Surrogate-model predictions

Calculations on P6_3/mcm Zr5Si3(10-11)/Pm-3m ScAl3(110) with ML-predicted r2SCAN+rVV10 yield an ideal work of separation of 2.93 J/m^2.

Calculations on a Ni(001) coating on Mo2N(001) with ML-predicted r2SCAN+rVV10 (remark: this method has passed no lab check, and failed one on pairs that react) yield an ideal work of separation of 4.01 J/m^2.

With ML-predicted r2SCAN+rVV10, we obtain for I-4 Ni3P(100)/Im-3m Cr(100) an ideal work of separation of 3.83 J/m^2.

With ML-predicted r2SCAN+rVV10, we obtain for a CuPd(110) coating on N-terminated Ta2N(11−21) (remark: this method has passed no lab check, and failed one on pairs that react) an ideal work of separation of 2.63 J/m^2.

With ML-predicted r2SCAN+rVV10, we obtain for Pm-3m AuZn(100)/P4/nmm PaAs2(001) an ideal work of separation of 1.59 J/m^2.

With ML-predicted r2SCAN+rVV10, we obtain for a Pd(111) coating on Y2Si2O7(111) (remark: this method failed a lab check: a work of adhesion's change between two substrates) an ideal work of separation of 0.94 J/m^2.

With ML-predicted r2SCAN+rVV10, we obtain for Pm-3m AuZn(111)/P6_3/mmc Ti2AlN(0001) an ideal work of separation of 3.81 J/m^2.

With ML-predicted r2SCAN+rVV10, we obtain for P4/mcc NbTe4(110) on P42/mnm ZnF2(110) (remark: this method failed a lab check: work of separation) an ideal work of separation of 0.29 J/m^2.

With ML-predicted r2SCAN+rVV10, we obtain for Pm-3n Nb3Pt(110)/P6_3/mmc Mg(10-10) an ideal work of separation of 3.07 J/m^2.

With ML-predicted r2SCAN+rVV10, we obtain for a CoAl(110) coating on corundum-type In2O3(0001) (remark: this method failed a lab check: a work of adhesion's change between two substrates) an ideal work of separation of 1.76 J/m^2.

With ML-predicted r2SCAN+rVV10, we obtain for I4/mcm W5Si3(110)/I4/mcm CuAl2(110) an ideal work of separation of 3.45 J/m^2.

With ML-predicted r2SCAN+rVV10, we obtain for Im-3m Fe(110) on P4/mbm V3B2(201) an ideal work of separation of 5.52 J/m^2.